Rough figures, taken from calculations and perturbed at random.

If you need the transition level above valence band (+1/0) for the Be_Al–Hf_Al pair in wurtzite AlN, approximate PBE0 gives about 0.80 eV.
The entry for K0.5Ag0.5TaO3/LaAl0.5In0.5O3 on PbHf0.75Ti0.25O3(001) (remark: this method failed a lab check: barrier for electrons) records the approximate dielectric-dependent hybrid+SOC electron barrier from the first layer into the second as about 2.1 eV.
The value we adopt for the approximate HSE06+SOC electron barrier from the first layer into the second of In0.625Ga0.375As/InAs0.5625P0.4375 on InP(001) is 0.2 eV.
For Ni dissolved in Au at 550 K, we find the approximate DFT-r2SCAN segregation energy at the deepest site to be about 0.13 eV.
With approximate r²SCAN+rVV10 with HSE06 band edges, the valence offset (film less substrate) for Pna21 CdP2(100) on Pmc21 InGaN2(010) [wurtzite (10-10)] is 0.49 eV.
